Rough figures, taken from calculations and perturbed at random.

What does approximate HSE06+SOC give for the conduction band offset E_c(GaP) − E_c(AlP0.9375Sb0.0625) of an AlPSb (Sb content 6.25%)/GaP heterostructure, pseudomorphic on Al0.875Ga0.125P(110)? 0.6 eV.
Going by approximate dielectric-dependent hybrid+SOC, the conduction band offset E_c(CaHf0.5Sn0.5O3) − E_c(KTaO3) for a KTaO3/CaHf0.5Sn0.5O3 heterostructure, pseudomorphic on CaHf0.5Sn0.5O3(001) (remark: this method failed a lab check: barrier for electrons) should be about 2.4 eV.
The conduction band offset E_c(In0.8125Ga0.1875As) − E_c(InAs0.75P0.25) for an InAsP (P content 25%)/InGaAs (In content 81.25%) heterostructure, pseudomorphic on InAs(001), according to approximate HSE06+SOC, is about -0.15 eV.
The conduction band offset E_c(Al0.4375Ga0.5625N) − E_c(AlN) obtained with approximate HSE06+SOC for AlN/Al0.4375Ga0.5625N on AlN(0001) is about -1.14 eV.
Applied to an In0.75Ga0.25As0.8125P0.1875/InAlP (In content 87.5%) heterostructure, pseudomorphic on InP(001), approximate HSE06+SOC gives the conduction band offset E_c(In0.875Al0.125P) − E_c(In0.75Ga0.25As0.8125P0.1875) as 0.47 eV.
The approximate dielectric-dependent hybrid+SOC value of the conduction band offset E_c(β-AlIn0.25Ga0.75O3) − E_c(β-AlGaO3) for a β-AlGaO3/β-AlIn0.25Ga0.75O3 heterostructure, pseudomorphic on β-AlGaO3(−201) is -0.2 eV.
The conduction band offset E_c(β-Ga2O3) − E_c(β-In0.25Ga1.75O3) for a β-(In0.125Ga0.875)2O3/β-Ga2O3 heterostructure, pseudomorphic on β-In0.25Ga1.75O3(001), according to approximate dielectric-dependent hybrid+SOC, is about 0.43 eV.
The approximate HSE06+SOC conduction band offset E_c(In0.125Ga0.875As0.625P0.375) − E_c(GaAs0.9375P0.0625) for a GaAsP (P content 6.25%)/In0.125Ga0.875As0.625P0.375 heterostructure, pseudomorphic on GaAs(001) is -0.08 eV.
